Machine-learning estimates, not calculations

At the surrogate r²SCAN+rVV10 level, a film of cubic PdCu₃(100) on cubic MgPd(100) shows a work of separation of 3.22 J/m². At the surrogate r²SCAN+rVV10 level, a Be(0001)/PtSi(210) stack (remark: this method has passed no lab check, and failed one on pairs that react) shows a work of separation of 2.15 J/m². According to surrogate r²SCAN+rVV10, a film of α-Ta(100) on rhombohedral RbNdSe₂(101̄4) (remark: this method failed a lab check: work of separation) has a work of separation of 1.35 J/m². According to surrogate r²SCAN+rVV10, I4/mcm AgAuF4(110) on Pnma GeSe(001) has a work of separation of 0.48 J/m². According to surrogate r²SCAN+rVV10, Pnma Ca2Sn(100) on P2/c InTaO4(010) has a work of separation of 1.6 J/m². According to surrogate r²SCAN+rVV10, a film of CaCu5-type YCo₅(112̄1) on trigonal Ta₂C(0001) has a work of separation of 4.77 J/m². At the surrogate r²SCAN+rVV10 level, a film of cubic Laves phase YNi₂(100) on tetragonal AlGaAs₂(001) [zincblende (100)] (remark: this method failed a lab check: work of separation) shows a work of separation of 2.43 J/m². At the surrogate r²SCAN+rVV10 level, a film of tetragonal ZnF₂(100) on tetragonal CuGaS₂(101) shows a work of separation of 0.92 J/m².